Estimates from a network trained on simulations for possibly hypothetical materials (not calculations).

crystal	symmetry	theory	IP [eV]
InSbS3(001) surface	Pnma, no. 62	ML-DFT (r2SCAN)	6.24
MgInGaSe4(001) surface	I-4, no. 82	ML-r2SCAN+rVV10	5.94